Machine-learning estimates for possibly hypothetical materials

Task: estimate the ML-r²SCAN+rVV10 result for Zn₂GaPN₄ in #31.
Answer: elastic shear modulus 107 GPa

Q: What does ML-r²SCAN+rVV10 give for C₆H₁₆La₂Ga₆P₂Pb in #15?
A: The elastic shear modulus is 13.7 GPa.